Machine-learning estimates, not calculations

Task: estimate the ML-estimated HSE06 result for Co at an interstitial site complexed with Li at an interstitial site in beta-gallium oxide (remark: shallow levels aren't counted).
Answer: E(3+/2+) - E_VBM 2.13 eV

Q: What does ML-HSE06 give for Mo on La's site next to a vacancy of La in hexagonal La2O3 [P-3m1] (remark: shallow levels aren't counted)?
A: The E(−/2−) - E_VBM is 2.92 eV.

Task: estimate the surrogate HSE06 result for Al on Zn's site next to Fe on Zn's site in InGaZnO4 [P2/m] (an ordered alloy) (remark: shallow levels aren't counted).
Answer: E(2+/+) - E_VBM 1.78 eV

Task: estimate the estimated HSE06 result for a Be-on-Si substitution complexed with a Ga-on-Si substitution in beta-silicon nitride (remark: shallow levels aren't counted).
Answer: E(2−/3−) - E_VBM 2.42 eV

Q: What does ML-estimated HSE06 give for the Al vacancy complexed with vanadium at an interstitial site in α-alumina (remark: shallow levels aren't counted)?
A: The E(−/2−) - E_VBM is 5.57 eV.

Q: What does ML-estimated HSE06 give for a W-on-Hf substitution complexed with Mn at an interstitial site in ordered Hf0.5Zr0.5O2 [No. 7] (alloy with ordered site occupancy) (remark: shallow levels aren't counted)?
A: The E(4+/3+) - E_VBM is 2.2 eV.

Q: What does ML-HSE06 give for a Be-on-Hf substitution complexed with Li at an interstitial site in monoclinic hafnium oxide (remark: shallow levels aren't counted)?
A: The E(+/−) - E_VBM is 1.14 eV.

Q: What does ML-predicted HSE06 give for a Hf-on-In substitution complexed with a P-on-O substitution in c-indium oxide (remark: shallow levels aren't counted)?
A: The E(2+/0) - E_VBM is 1.76 eV.

Q: What does ML-estimated HSE06 give for a Sr-on-Zr substitution complexed with N at an interstitial site in monoclinic zirconia [No. 14] (remark: shallow levels aren't counted)?
A: The E(3+/+) - E_VBM is 0.8 eV.

Q: What does ML-predicted HSE06 give for Ag on C's site next to S on C's site in C [Fd-3m] (remark: shallow levels aren't counted)?
A: The E(+/0) - E_VBM is 1.9 eV.

Task: estimate the surrogate HSE06 result for an Al-on-C substitution complexed with a K-on-C substitution in 4H-silicon carbide (remark: shallow levels aren't counted).
Answer: E(−/2−) - E_VBM 1.98 eV

Q: What does ML-estimated HSE06 give for a Cu-on-Si substitution complexed with K at an interstitial site in alpha-quartz silica (remark: shallow levels aren't counted)?
A: The E(−/2−) - E_VBM is 4.59 eV.

Task: estimate the surrogate HSE06 result for Cr on Si's site next to a vacancy of Si in zinc-blende SiGe [F-43m] (an ordered alloy) (remark: shallow levels aren't counted).
Answer: E(2−/3−) - E_VBM 1.03 eV

Task: estimate the estimated HSE06 result for S on N's site next to Sr on Al's site in wurtzite AlN [P63mc] (remark: shallow levels aren't counted).
Answer: E(2+/+) - E_VBM 0.4 eV

Task: estimate the ML-estimated HSE06 result for a substitutional O impurity complexed with a substitutional Sb impurity in diamond-cubic germanium [No. 227] (remark: shallow levels aren't counted).
Answer: E(+/−) - E_VBM 0.51 eV

Task: estimate the estimated HSE06 result for an As-on-O substitution complexed with a P-on-Mg substitution in rock-salt magnesium oxide (remark: shallow levels aren't counted).
Answer: E(5+/4+) - E_VBM 0.53 eV